Every entry in this file is a machine-learned estimate of what the listed functional would return, not a calculated or measured result. Some random noise has been added.

The table lists the ML-r2SCAN+rVV10 relaxed adhesion energy (work per area to split the interface, minimized over which surface keeps the impurity) for the La(111)/Al-ended Ti3AlC2(0001) (312 MAX structure) boundary decorated with 4.7 atoms of B per square nanometre (remark: this method has passed no lab check, and failed one on pairs that react) as 2.32 J/m2.
When an overlayer of Pt(111) on andalusite-type Al2SiO5(101) with Al impurities at 5.3e14 cm⁻² at the buried interface (remark: not checked against measurements) is treated with ML-r2SCAN, the relaxed separation energy per unit area is 1.21 J/m2.
At the ML-r2SCAN level, the relaxed separation work for W(110) on Sc2O3(110) (bixbyite structure) with a sheet density of 5.9e14 Ti atoms per cm² between them (remark: not checked against measurements) is 2.52 J/m².
In the ML-r2SCAN+rVV10 description of LaAlO3(11-20) (rhombohedral perovskite structure) coated with Na(110), with an amount of N equivalent to 0.50 ML at the boundary (remark: this method failed a lab check: a work of adhesion's change between two substrates), the separation energy per unit area (after relaxation, impurity kept on the side that minimizes the energy) is 1.0 J/m2.
Here the relaxed adhesion energy (work per area to split the interface, minimized over which surface keeps the impurity) for Fe(110) bonded to α-MoB-type MoB(112) with an amount of Mn equivalent to 0.40 ML in between (remark: not checked against measurements) is given by ML-r2SCAN as about 5.6 J/m2.
In this work, the work of separation (relaxed, with the impurity staying on whichever surface gives the lower energy) for Ru(0001) on Ta2O5(100) (B-type pentoxide structure) with 1.2e15 N atoms per square centimetre between them (remark: not checked against measurements) at the ML-r2SCAN level is 0.0 J/m2.
What does ML-r2SCAN+rVV10 give for the interfacial work of separation of an interface holding 5.6 atoms/nm² of C between Sn(100) and Fe2P-type Pd2Si(11-21) (remark: this method has passed no lab check, and failed one on pairs that react)? 1.90 J/m².
Question: For the Cu(111)-on-SnO2(101) (rutile structure) interface carrying B at 4.9 atoms per nm² (remark: this method failed a lab check: a work of adhesion's change between two substrates), what is the work of separation in ML-r2SCAN+rVV10? Answer: 0.55 J/m².
Here the relaxed separation energy per unit area for the Os(0001)/ε-TaN-type TaN(10-11) junction incorporating S at a dose of 9.0e14 cm^-2 (remark: this method has passed no lab check, and failed one on pairs that react) is given by ML-r2SCAN+rVV10 as 1.9 J/m2.
ML-r2SCAN+rVV10 separation energy per unit area (after relaxation, impurity kept on the side that minimizes the energy) for the Ni(001)/RuO2(110) (rutile structure) boundary decorated with C at an areal density of 8.9 nm^-2 (remark: this method has passed no lab check, and failed one on pairs that react): 1.81 J/m2.
